Surrogate-model predictions

Task: estimate the ML-estimated HSE06 result for substitutional bismuth on the silicon site neighboring substitutional palladium on the carbon site in zinc blende SiC.
Answer: binding energy (positive if they attract) (between neutral defects) 1.52 eV

Task: estimate the ML-HSE06 result for substitutional fluorine on the oxygen site neighboring substitutional niobium on the hafnium site in monoclinic HfO$_{2}$.
Answer: binding energy (positive if they attract) (Fermi level at mid-gap) -0.31 eV

Q: What does ML-predicted HSE06 give for substitutional titanium on the aluminum site neighboring a carbon interstitial defect in alpha-Al$_{2}$O$_{3}$ (space group R$\bar{3}$c) (remark: shallow levels aren't counted)?
A: The transition level above valence band (+2/+1) is 2.88 eV.